Surrogate-model predictions

We ran ML-r2SCAN meta-GGA on monoclinic Li2HfS3 [C2/m] (remark: without LO-TO splitting) and found that its highest optical phonon frequency at Γ is 365 cm^-1.

We ran ML-r2SCAN and HSE06 on tetragonal EuHI [P4/nmm] and found that its ion-clamped dielectric constant is 4.50.